These calculated values have been blurred a little, so none is exact

When Ge on Al's site next to S on N's site in wurtzite AlN is calculated with approximate HSE06, the binding energy (positive if they attract) (Ge_Al(+1) + S_N(+1) → Ge_Al–S_N(+2)) is -0.45 eV.

We ran approximate HSE06 on a nearest-neighbor pair of an O_i interstitial and Sn in place of one Ge atom in SiGe, ordered as zinc blende (the real alloy is random) (remark: Sn_Ge–O_i(0) can rearrange into a lower defect; Sn_Ge(0) can rearrange into a lower defect) and found that its binding energy for all-neutral constituents is -0.21 eV.

We ran approximate r2SCAN on the +2 state of S(O) diffusing via V(O) in HfSiO4 (zircon-type) and found that its activation energy for migration (in all three dimensions) is 2.17 eV.

We ran approximate HSE06 on the Lu-on-Hf substitution directly beside the C-on-O substitution in monoclinic HfO2 [P21/c] and found that its binding energy for C_O(-2) + Lu_Hf(-1) → C_O–Lu_Hf(-3) is -0.56 eV.